Machine-learning estimates, not calculations

According to ML-r²SCAN+rVV10, Pnma IrSi(011) on F-43m AlP(100) (remark: this method failed a lab check: work of separation) has a separation work of 2.17 J/m².